Estimates, from a fitted model

# ML-estimated band gap energy [electron volts]; ML-estimated Young modulus [GPa]; ML-estimated highest phonon frequency [cm⁻¹]; ML-estimated thermal conductivity [W/(m K)]
FeV2HO7: 1.87 91 1598 2.94
K1.8Tl1.2AsSe3: 1.85 18.5 266 0.461
K4Mn0.9Ti0.1As2S8: 1.98 23.3 456 1.09
Bi$_{2}$SCl$_{2}$O$_{11}$: 4.42 41.1 1201 1.00
Na$_{0.05}$K$_{0.95}$SrCO$_{3}$F: 6.40 58 1435 1.63
Sb$_{0.5}$Bi$_{0.5}$I$_{3}$: 1.84 18.1 166 0.396
P$_{10}$O$_{19}$: 6.64 39.8 1345 5.2
Cd$_{0.1}$Sr$_{0.9}$O: 4.78 136 390 2.77
YBTeO$_{2}$: 2.80 47.1 1375 4.38
Cs$_{3}$Sb$_{1.3}$Bi$_{0.7}$Cl$_{9}$: 2.81 19.5 312 0.317
Na$_{3}$ErCl$_{5.92}$H$_{0.08}$: 6.42 26.9 331 1.13
Cd$_{3}$PSe$_{4}$Br: 2.34 37.3 375 0.71
Tl$_{2}$MnSi$_{2}$S$_{6}$O (space group P$\bar{4}$2$_{1}$m, tetragonal): 2.64 35.9 808 0.76
Al1 S9 Sb1 Sc4: 1.79 79 442 1.25
Ga$_{0.1}$Al$_{0.9}$As: 2.25 105 384 22.4
K$_{2}$Bi$_{8}$S$_{13}$: 1.07 44.8 296 0.72
KAg$_{5}$Te$_{3}$: 0.60 29.5 169 0.210
KGeAsS5: 2.45 27.5 453 1.23
CaBiIO$_{2}$: 3.21 53 564 1.34
Gd$_{0.16}$Sb$_{1.84}$Se$_{3}$: 0.96 39.1 220 0.71
In0.96Ga0.04N: 0.99 150 602 45.9
AlAs$_{0.86}$Sb$_{0.14}$: 1.84 99 385 21.9
La2Cl3: 0.89 42.2 258 3.14
NaGdHgO$_{3}$: 3.43 78 624 2.09
Gd$_{3}$SbO$_{7}$ (space group Cmcm, orthorhombic): 4.71 201 775 1.67
SbH(WS4)2: 1.77 29.3 1212 1.42
ScNb$_{2}$NO$_{5}$: 2.52 222 879 3.12
Se0.02Te0.98: 0.35 41.7 152 1.54
LaTe$_{6}$In$_{2}$Bi: 0.41 44.5 159 0.442
Fe$_{3}$Pb$_{4}$Br$_{0.04}$Cl$_{0.96}$O$_{8}$: 2.07 84 625 2.46
Fe0.1Ni1.9P2S6: 1.57 54 593 5.9
RbHgAsS$_{3}$: 2.32 27.1 399 0.54